At the ML-r2SCAN+rVV10 level, a-B₃₂.₉Al₆.₂Si₅.₃O₂₇.₈N₂₇.₈ (remark: a learned potential made the glass) shows a Young's modulus of elasticity of 97 GPa.
At the ML-r2SCAN+rVV10 level, a-Ta₁₇.₂Y₉.₃In₆.₆O₆₆.₉ (remark: a learned potential made the glass) shows a Young's modulus of elasticity of 104 GPa.
According to ML-r2SCAN+rVV10, amorphous zirconium-carbon-oxygen (35 at.% Zr, 39 at.% C and 26 at.% O, 3.254 g/cm3) (remark: a learned potential made the glass) has a Young's modulus of elasticity of 321 GPa.
At the ML-r2SCAN+rVV10 level, amorphous P65La35 oxynitride with 41% N (remark: a learned potential made the glass) shows a Young's modulus of elasticity of 86 GPa.
At the ML-r2SCAN+rVV10 level, a-P₁₅.₅Si₁₃.₆Y₂.₃B₁.₇O₅₆.₉N₁₀ (remark: a learned potential made the glass) shows a Young's modulus of elasticity of 73 GPa.
At the ML-r2SCAN+rVV10 level, a-Ta₂₂.₇Zr₆.₈O₇₀.₅ (remark: a learned potential made the glass) shows a Young's modulus of elasticity of 99 GPa.
At the ML-r2SCAN meta-GGA level, iron-tantalum-gallium metallic glass (79 at.% Fe, 14 at.% Ta and 7 at.% Ga) (remark: a learned potential made the glass; the modulus is about 15% above a fully relaxed glass's) shows a Young's modulus of elasticity of 144 GPa.
According to ML-r2SCAN+rVV10, a-SiBN:H (60 at.% Si, 11 at.% B, 21 at.% N and 8 at.% H, 2.514 g/cm3) (remark: a learned potential made the glass) has a Young's modulus of elasticity of 142 GPa.
At the ML-r2SCAN+rVV10 level, amorphous Ge4Se45Te51 (remark: a learned potential made the glass) shows a Young's modulus of elasticity of 16.8 GPa.
According to ML-r2SCAN+rVV10, a-Hf₃₀.₇Lu₉.₂O₃₀.₁N₃₀.₁ (remark: a learned potential made the glass) has a Young's modulus of elasticity of 153 GPa.
At the ML-r2SCAN+rVV10 level, amorphous indium-arsenic-selenium (9 at.% In, 3 at.% As and 88 at.% Se) (remark: a learned potential made the glass) shows a Young's modulus of elasticity of 15.2 GPa.
According to ML-r2SCAN+rVV10, amorphous germanium-arsenic-selenium (29 at.% Ge, 42 at.% As and 29 at.% Se) (remark: a learned potential made the glass) has a Young's modulus of elasticity of 30.6 GPa.
At the ML-r2SCAN+rVV10 level, a-SiCN:H (19 at.% Si, 38 at.% C, 32 at.% N and 11 at.% H, 2.307 g/cm3) (remark: a learned potential made the glass) shows a Young's modulus of elasticity of 162 GPa.
According to ML-r2SCAN+rVV10, amorphous Si45Pd40B15 oxynitride with 5% N (remark: a learned potential made the glass) has a Young's modulus of elasticity of 57 GPa.
According to ML-r2SCAN+rVV10, amorphous aluminum-iron-hydrogen (29 at.% Al, 25 at.% Fe and 46 at.% H, 2.581 g/cm3) (remark: a learned potential made the glass) has a Young's modulus of elasticity of 196 GPa.
At the ML-r2SCAN+rVV10 level, a-Ta₂₁.₂Si₆.₉Ti₁.₈O₇₀.₂ (remark: a learned potential made the glass) shows a Young's modulus of elasticity of 84 GPa.